Surrogate-model predictions

monoclinic ZrO₂ in No. 14, pair made of sulfur at the oxygen position and carbon at the oxygen position (S_{O}–C_{O})
functional: surrogate HSE
binding energy (positive if they attract) (Fermi level at mid-gap): 1.12 eV

InP, pair made of boron at the indium position and boron at the indium position (B_{In}–B_{In})
functional: estimated HSE
binding energy (positive if they attract) (B_In(0) + B_In(0) → B_In–B_In(0)): -0.24 eV